{"compound": "Li2ThGe2", "space_group": "P4/nmm", "method": "ML-r²SCAN", "K0 [GPa]": 66}
{"compound": "Cu3Au (111)/Al-terminated LiAlO2 (101) stack", "method": "ML-r²SCAN+rVV10", "remark": "this method failed a lab check", "W_sep [J/m2]": 1.23}
{"compound": "Mg8RhIn2(123) surface", "space_group": "No. 71", "method": "ML-r²SCAN", "vacuum work function [eV]": 3.85}
{"compound": "FeNiPtPd(100) surface", "space_group": "No. 47", "method": "ML-r²SCAN", "vacuum work function [eV]": 4.71}